crystal & symmetry & case & functional & remark & result \\
\hline
bismuth oxyfluoride & P21/c & substitutional Al impurity at the O site, defect formation energy minimized over growth conditions & ML-r2SCAN with HSE06 band edges & further charges may be stable & formation energy with Fermi level in mid gap 4.1 eV \\
cubic Si(100) covered by cubic SrTiO3(110) & - & - & ML-r2SCAN+rVV10 with HSE06 band edges & - & valence offset (film less substrate) -2.8 eV \\
SrMgMnO3 & Imm2 & - & ML-r2SCAN+U & - & mean electron mass 0.4 electron masses \\
ZnS1−xTex (x = 0.125)/ZnS1−xSex (x = 0.8125), coherently strained to (110)-oriented Ge & - & - & ML-HSE06 with spin–orbit coupling & this method failed a lab check & electron barrier from the first layer into the second 0.0 eV \\
a-Se41Ge31Sb17S11 & - & - & ML-r2SCAN+rVV10 & a learned potential made the glass & Young's modulus 25 GPa \\
NaHgBr3 & Cmc21 & - & ML-r2SCAN+rVV10 & - & hole mass 2.3 m_e \\
cubic La2Hf2O7(110) covered by cubic PbS(100) & - & - & ML-r2SCAN+rVV10 with HSE06 band edges & - & valence offset (film less substrate) 2.7 eV \\
W2MoGe5 & P4/mmm & (112) face & ML-r2SCAN & - & adsorption energy of F by r2SCAN -1.1 eV \\
CuFeRh4S8 & F-43m & (110) surface & ML-r2SCAN & - & ionization potential 5.5 eV \\
Mg8InGa8Cu3 & Cmm2 & - & ML-r2SCAN & - & shear modulus 29 GPa \\
Rh3Pt5P3 & I41md & - & ML-r2SCAN & - & bulk modulus 234 GPa \\
ZrTc/a-Al2O3 & - & - & ML-r2SCAN & a learned potential made the glass & unrelaxed work of separation 3.1 J/m² \\
Zr3Si2As4 & Imma & - & ML-r2SCAN & - & predicted band gap 0.0 eV \\
Y4C2Sb & I-42d & - & ML-r2SCAN & - & predicted band gap 0.0 eV \\
P-4m2 InGaSb2(100) [zincblende (110)] on P42/n Ag4SiO4(111) & - & - & ML-r2SCAN+rVV10 with HSE06 band edges & - & valence offset (film less substrate) 1.3 eV \\
BeZn2Se3 & Cc & substitutional Cu impurity at the Be site & ML-r2SCAN+rVV10 with HSE06 band edges & further charges may be stable & transition level above valence band (0/-1) 1.0 eV \\
MgMoO4 & I41md & - & ML-r2SCAN & - & bulk modulus 162 GPa \\
strontium sulfide & Cmcm & (001) face, from the bulk band edges & ML-HSE06 & - & ionization potential 5.1 eV \\
rhombohedral CaCN2(01-12)/rhombohedral RbHoO2(10-14) & - & - & ML-r2SCAN+rVV10 & this method failed a lab check & work of separation 0.7 J/m² \\
Sc6AsS3 & P21/m & (001) face & ML-r2SCAN & - & work function 3.3 eV \\
Ca3Sc3Pt4 & R-3 & - & ML-r2SCAN+rVV10, quasi-harmonic to first order & - & mean linear thermal expansion at 300 K by r2SCAN 11 10⁻⁶/K \\
Nd2Ni2O5 & C2/c & neutral vacant Nd site, in the neodymium-rich limit & ML-r2SCAN+U & - & defect formation energy 10.6 eV \\
Hf3Zr2ScB4Ru10 & P21 & (10-4) face & ML-RPBE & - & adsorption energy of H by RPBE -0.9 eV \\
Ca2AuN & Cmcm & - & ML-r2SCAN & - & shear modulus 34 GPa \\